ML estimates

At the ML-r2SCAN+rVV10 level, amorphous Ti82Mg18 oxide (remark: a learned potential made the glass) shows a mass density of 3.8 g/cc. At the ML-r2SCAN+rVV10 level, melt-quenched amorphous Zr0.43Al0.34Si0.23O1.83 (remark: a learned potential made the glass) shows a mass density of 4.0 g/cc. At the ML-r2SCAN+rVV10 level, melt-quenched amorphous Y0.66Na0.34O1.16 (remark: a learned potential made the glass) shows a mass density of 4.4 g/cc. According to ML-r2SCAN+rVV10, melt-quenched amorphous Si0.43Mg0.38Ti0.19O1.62 (remark: a learned potential made the glass) has a mass density of 2.9 g/cc.